Machine-learning estimates, not calculations

Crystal & Functional & Remark & Interface separation energy [J/m²] \\
\hline
cubic Ca(100)/cubic BP(100) junction & estimated r²SCAN+rVV10 & this method failed a lab check: work of separation & 3 \\
tetragonal CoGa$_{3}$(001)/tetragonal HgI$_{2}$(001) junction & estimated r²SCAN+rVV10 & this method failed a lab check: work of separation & 0.8 \\
cubic ZrRu(100)/body-centered tetragonal In(101) junction & estimated r²SCAN+rVV10 & - & 3.6 \\
orthorhombic AlO$_{2}$H(100)/monoclinic InGa$_{3}$N$_{4}$(010) [wurtzite (11-20)] junction & estimated r²SCAN+rVV10 & - & 1.1 \\
I-42m Cu2CdGeTe4(001) on Fm-3m CoO(100) & estimated r²SCAN+rVV10 & - & 0.9 \\
Fm-3m Cu(110) on P42/m La2Pd2O5(100) & estimated r²SCAN+rVV10 & this method failed a lab check: work of separation & 1.3 \\
trigonal SrGeTeO$_{6}$(11$\bar{2}$0)/tetragonal GeO$_{2}$(101) junction & estimated r²SCAN+rVV10 & - & 1.4 \\
monoclinic Nb$_{2}$Se(100)/cubic SrMg(110) junction & estimated r²SCAN+rVV10 & - & 1.4 \\
tetragonal TiSb$_{2}$(110)/hexagonal Pd$_{2}$Ge(10$\bar{1}$0) junction & estimated r²SCAN+rVV10 & - & 2.4 \\
F-43m NbFeSb(110) on Pm-3m BaSnO3(100) & estimated r²SCAN+rVV10 & - & 2.3 \\
orthorhombic FeAl$_{6}$(001)/fcc Au(100) junction & estimated r²SCAN+rVV10 & - & 3.1 \\
hexagonal Ti(0001)/tetragonal Nb$_{5}$Si$_{3}$(110) junction & estimated r²SCAN+rVV10 & - & 4.9 \\
hexagonal TaSi$_{2}$(10$\bar{1}$1)/rhombohedral CaMgC$_{2}$O$_{6}$(10$\bar{1}$4) junction & estimated r²SCAN+rVV10 & this method failed a lab check: work of separation & 0.6 \\
cubic LiZn(111)/trigonal MgI$_{2}$(0001) junction & estimated r²SCAN+rVV10 & this method failed a lab check: work of separation & 0.3 \\
trigonal La$_{2}$O$_{3}$(01$\bar{1}$1)/cubic Li$_{2}$Te(111) junction & estimated r²SCAN+rVV10 & - & 0.7 \\
cubic NiAl(110)/hexagonal Hf$_{5}$Si$_{3}$(10$\bar{1}$0) junction & estimated r²SCAN+rVV10 & - & 3.7 \\